InSiS3 in C2/m, F on S's site, in the growth that favours it most by ML-r²SCAN+rVV10 with HSE06 band edges (remark: further charges may be stable) -> E_form (EF at midgap) 0.47 eV
orthorhombic In2GaAlAs4 in P2221, Be at the Al position, in the growth environment that most promotes this defect by ML-r²SCAN+rVV10 with HSE06 band edges (remark: further charges may be stable) -> E_form (EF at midgap) 0.23 eV
rhombohedral ZnAlAsO in R3m, vacancy on the Zn sublattice, in the growth environment that most promotes this defect by ML-r²SCAN with HSE06 band edges (remark: further charges may be stable) -> E_form (EF at midgap) 1.55 eV
monoclinic Mg2Sn2N3P in C2, vacancy on the Sn sublattice, in the growth environment that most promotes this defect by ML-r²SCAN with HSE06 band edges (remark: further charges may be stable) -> E_form (EF at midgap) 3.94 eV
Sr2P6O17 in P21, Er on Sr's site, in the growth that favours it most by ML-r²SCAN with HSE06 band edges (remark: further charges may be stable) -> E_form (EF at midgap) 1.27 eV
cubic AlN in Fm-3m, Al-on-N antisite defect, in the growth environment that most promotes this defect by ML-r²SCAN with HSE06 band edges (remark: further charges may be stable) -> E_form (EF at midgap) 8.22 eV
cubic SrSiO3 in Pm-3m, Zn at the Si position, in the growth environment that most promotes this defect by ML-r²SCAN with HSE06 band edges (remark: further charges may be stable) -> E_form (EF at midgap) -1.13 eV
monoclinic Li4Ca2MgSi2N6 in C2/m, B at the N position, in the growth environment that most promotes this defect by ML-r²SCAN with HSE06 band edges (remark: further charges may be stable) -> E_form (EF at midgap) 3.27 eV
rhombohedral Na4TaPa3O12 in R3, Ru at the Pa position by an ML model of the study of a defect (r²SCAN, against HSE06's band edges) (remark: further charges may be stable) -> mid-gap defect formation energy in the most favourable chemical-potential limit 1.20 eV
cubic In7GaP8 in F-43m, Tb at the In position, in the growth environment that most promotes this defect by ML-r²SCAN+rVV10 with HSE06 band edges (remark: further charges may be stable) -> E_form (EF at midgap) 1.79 eV
triclinic Bi7Ta3O18 in P1, Cr at the Ta position, in the growth environment that most promotes this defect by ML-r²SCAN with HSE06 band edges (remark: further charges may be stable) -> E_form (EF at midgap) 0.46 eV
Hf2ON2 in P1, interstitial Zn by an ML model of the study of a defect (r²SCAN, against HSE06's band edges) (remark: further charges may be stable) -> mid-gap defect formation energy in the most favourable chemical-potential limit 2.24 eV
Ge2Te2AsRhSe2 in P1, F on Se's site, in the growth that favours it most by ML-r²SCAN with HSE06 band edges (remark: further charges may be stable) -> E_form (EF at midgap) 1.28 eV
tetragonal Ba2Nb2VRhO10 in P42/mmc, vanadium-on-Rh antisite defect, in the growth environment that most promotes this defect by ML-r²SCAN with HSE06 band edges (remark: further charges may be stable) -> E_form (EF at midgap) 0.29 eV
orthorhombic SnO2 in Pbcn, interstitial Li atom, in the growth environment that most promotes this defect by ML-r²SCAN with HSE06 band edges (remark: further charges may be stable) -> E_form (EF at midgap) -0.96 eV
chalcopyrite BeGeAs2, As-on-Be antisite defect, in the growth environment that most promotes this defect by ML-r²SCAN+rVV10 with HSE06 band edges (remark: further charges may be stable) -> E_form (EF at midgap) 2.04 eV
Nd4O4S3 in Amm2, interstitial O, in the growth that favours it most by ML-r²SCAN with HSE06 band edges (remark: further charges may be stable) -> E_form (EF at midgap) 1.36 eV
Cu3TaTe4 in P-43m, N on Te's site, in the growth that favours it most by ML-r²SCAN+rVV10 with HSE06 band edges (remark: further charges may be stable) -> E_form (EF at midgap) 2.08 eV
orthorhombic Lu2S3 in Fddd, Mn at the Lu position, in the growth environment that most promotes this defect by ML-r²SCAN with HSE06 band edges (remark: further charges may be stable) -> E_form (EF at midgap) 0.50 eV
monoclinic GaAl7N8 in Cm, P at the N position, in the growth environment that most promotes this defect by ML-r²SCAN with HSE06 band edges (remark: further charges may be stable) -> E_form (EF at midgap) 3.26 eV
monoclinic GaAl3P4 in Cm, Ho at the Ga position, in the growth environment that most promotes this defect by ML-r²SCAN with HSE06 band edges (remark: further charges may be stable) -> E_form (EF at midgap) 2.13 eV
CdZn4Te4S in Imm2, interstitial H, in the growth that favours it most by ML-r²SCAN+rVV10 with HSE06 band edges (remark: further charges may be stable) -> E_form (EF at midgap) 1.97 eV
tetragonal Al4Sb3As in I-42m, Sb interstitial, in the growth environment that most promotes this defect by ML-r²SCAN+rVV10 with HSE06 band edges (remark: further charges may be stable) -> E_form (EF at midgap) 3.44 eV
MgHg2S3 in Imm2, As on S's site by an ML model of the study of a defect (r²SCAN+rVV10, against HSE06's band edges) (remark: further charges may be stable) -> mid-gap defect formation energy in the most favourable chemical-potential limit 1.42 eV